Surrogate-model predictions

[surrogate r2SCAN+rVV10] simple cubic Po(100)/α-Ga(111): work of separation = 1 J/m²